Estimates, from a fitted model

For each compound: ML-estimated bulk modulus B [GPa]; ML-estimated heat of formation [eV/atom]
NiSiO3: 140 -2.4
DyCl2: 29 -2.3
Sr2TiGeO6: 170 -3.0
SrFe4Ge12: 100 -0.15
Ce3Sc4Cu6C9: 120 -0.37
BaSrCu3PF7: 55 -2.6
Ga0.3Al0.7P: 90 -0.71
Eu0.8Ba0.2F2: 66 -4.1
SrPt(AsO4)2: 63 -1.7
TiAl2S5: 65 -1.4
Cu11P6O26: 65 -1.7
PrPd4S: 120 -0.79
Sr0.42Ni4Sb10.69Sn1.31: 80 -0.23
BeIn2O4: 180 -2.2
NaLaMn4As4 (P4/mmm, #123): 50 -0.69
LaWO4F (C2/m, #12): 90 -3.1
CaPd3: 120 -0.54
Gd6Ga4GeW3O26: 150 -2.9
Ba2NaCeH8O8: 38 -2.0
FeO9Se3Tb: 53 -1.7
Co(BrO3)2: 24 -0.27
Dy0.8Lu0.2Al4: 80 -0.36
SnI2O6: 35 -0.8
BiNO4: 51 -0.66